Task: estimate the ML-DFT (r2SCAN) result for Cs3TaNb2O6F6 (Pc).
Answer: static permittivity 30.0

Task: estimate the ML-hybrid DFT (HSE06) result for Na2BaSiO4 (P3m1).
Answer: static permittivity 10.2

Q: What does ML-DFT (r2SCAN) give for Lu6Ge4O17 (P2/c)?
A: The static permittivity is 10.4.

Q: What does ML-r2SCAN+U and HSE06 give for Ca2NbWO6 (C2/m)?
A: The static permittivity is 24.8.

Q: What does ML-DFT (r2SCAN) give for CsMnIrH6 (P212121)?
A: The static permittivity is 8.3.

Task: estimate the ML-DFT (r2SCAN) result for C12H16INO2S (P21).
Answer: static permittivity 3.97

Task: estimate the ML-DFT (r2SCAN) result for Ta2O5 (C2/m).
Answer: static permittivity 27.7

Q: What does ML-DFT (r2SCAN) give for CaBiO(BO3) (P1)?
A: The static permittivity is 14.0.

Task: estimate the ML-r2SCAN+U and HSE06 result for La3CuO6 (P2/m).
Answer: static permittivity 17.6

Task: estimate the ML-r2SCANh result for ordered Ba0.25Sr0.75Ga2As2S (Ibam).
Answer: static permittivity 16.0

Q: What does ML-DFT (r2SCAN) give for scheelite-type rubidium perrhenate?
A: The static permittivity is 4.95.

Task: estimate the ML-PBE0 result for Ga2SiO5 (C2/c).
Answer: static permittivity 12.2

Q: What does ML-r2SCAN+U and PBEsol+U give for Ca2Te3O8 (C2/c)?
A: The static permittivity is 13.7.

Q: What does ML-PBEsol+U give for Mo2P2O7 (C2/c)?
A: The static permittivity is 7.1.

Q: What does ML-r2SCAN and r2SCAN+rVV10 give for Sn3F8 (Cmmm)?
A: The static permittivity is 18.3.

Task: estimate the ML-DFT (r2SCAN) result for rubidium tungstate (I4/mmm).
Answer: static permittivity 23.9